Machine-learning estimates for known or invented materials (not simulated directly):

monoclinic Ag₂PS₅ in Cm, no. 8 | ML-r2SCAN+rVV10 (remark: without LO-TO splitting) | highest phonon wavenumber at q = 0 (without LO–TO splitting): 596 cm^-1
orthorhombic ZnWO₄ in Pmn2₁, no. 31 | ML-r2SCAN meta-GGA (remark: without LO-TO splitting) | highest phonon wavenumber at q = 0 (without LO–TO splitting): 923 cm^-1
trigonal AcScTeO₆ in P312, no. 149 | ML-r2SCAN meta-GGA (remark: without LO-TO splitting) | highest phonon wavenumber at q = 0 (without LO–TO splitting): 689 cm^-1
Ga4Rh2O9 in P2221 | ML-HSE06 hybrid DFT (remark: without LO-TO splitting) | highest phonon wavenumber at q = 0 (without LO–TO splitting): 767 cm^-1
hexagonal Cs₂TiGe₃O₉ in P6₃/m, no. 176 | ML-r2SCAN meta-GGA (remark: without LO-TO splitting) | highest phonon wavenumber at q = 0 (without LO–TO splitting): 938 cm^-1
KNiAsO4 in Cmce | ML-r2SCAN meta-GGA (remark: without LO-TO splitting) | highest phonon wavenumber at q = 0 (without LO–TO splitting): 898 cm^-1
tetragonal BaWSe₄ in I4₁/a, no. 88 | ML-r2SCANh (remark: without LO-TO splitting) | highest phonon wavenumber at q = 0 (without LO–TO splitting): 320 cm^-1
NiCaLaSbO6 in P1 | ML-r2SCAN meta-GGA (remark: without LO-TO splitting) | highest phonon wavenumber at q = 0 (without LO–TO splitting): 709 cm^-1
monoclinic C₁₂H₁₅NO₈S in P2₁, no. 4 | ML-r2SCAN+rVV10 (remark: without LO-TO splitting) | highest phonon wavenumber at q = 0 (without LO–TO splitting): 3402 cm^-1
tetragonal Nb₂Ni₂Rh in P4/mbm, no. 127 | ML-r2SCAN meta-GGA (remark: without LO-TO splitting) | highest phonon wavenumber at q = 0 (without LO–TO splitting): 275 cm^-1
tetragonal ordered K₀.₅Na₀.₂₅Li₀.₂₅H₂N in I4̄2d, no. 122 | ML-r2SCAN+rVV10 (remark: without LO-TO splitting) | highest phonon wavenumber at q = 0 (without LO–TO splitting): 3518 cm^-1
triclinic ordered Sb₂Se₂.₆₂₅Te₀.₃₇₅ in P1̄, no. 2 | ML-r2SCAN+rVV10 (remark: without LO-TO splitting) | highest phonon wavenumber at q = 0 (without LO–TO splitting): 230 cm^-1